Estimates for ideal, clean interfaces

Formula  Theory  Remark  Result
I4/mmm CaO2(001) on Fm-3m NdN(100)  estimated r2SCAN+rVV10  -  ideal work of separation (W_sep) 2.26 J/m²
Fm-3m PtIn2(111) on I4122 CdAs2(100)  estimated r2SCAN+rVV10  this method failed a lab check: work of separation  ideal work of separation (W_sep) 1.26 J/m²
Ag2SO4 (011) grown on NaCl (100)  estimated r2SCAN+rVV10  -  ideal work of separation (W_sep) 0.55 J/m²
OsAl2 (101) grown on FeGa3 (101)  estimated r2SCAN+rVV10  -  ideal work of separation (W_sep) 3.64 J/m²
Nb2Se (100) grown on 1T'-MoTe2 (001)  estimated r2SCAN+rVV10  -  ideal work of separation (W_sep) 0.92 J/m²
YB2 (10-11) grown on LiF (100)  estimated r2SCAN+rVV10  this method failed a lab check: work of separation  ideal work of separation (W_sep) 0.65 J/m²
CuZn (110)/PbWO4 (101)  estimated r2SCAN+rVV10  this method failed a lab check: a work of adhesion's change between two substrates  separation work 0.54 J/m²
ScSi (001) grown on NbAu2 (10-10)  estimated r2SCAN+rVV10  -  ideal work of separation (W_sep) 3.43 J/m²
Pm-3m TiRu(111) on Imm2 Cu2GeTe3(101)  estimated r2SCAN+rVV10  -  ideal work of separation (W_sep) 3.35 J/m²
Ca (100) grown on MoSe2 (0001)  estimated r2SCAN+rVV10  this method failed a lab check: work of separation  ideal work of separation (W_sep) 1.13 J/m²
Pt (001)/B-terminated YB2 (0001)  estimated r2SCAN+rVV10  this method has passed no lab check, and failed one on pairs that react  separation work 5.29 J/m²
Ni3Se2 (10-11) grown on PdAs2 (100)  estimated r2SCAN+rVV10  -  ideal work of separation (W_sep) 1.58 J/m²
Sr2NI (10-14) grown on hexagonal CdS (11-20)  estimated r2SCAN+rVV10  -  ideal work of separation (W_sep) 0.61 J/m²
Immm Nb3B4(001) on P-3m1 CaMg2Sb2(0001)  estimated r2SCAN+rVV10  this method failed a lab check: work of separation  ideal work of separation (W_sep) 1.88 J/m²
Fm-3m Rh(100) on I-42d ZnSnP2(100)  estimated r2SCAN+rVV10  this method failed a lab check: work of separation  ideal work of separation (W_sep) 3.34 J/m²
TiRu (110) grown on Cu (111)  estimated r2SCAN+rVV10  -  ideal work of separation (W_sep) 3.8 J/m²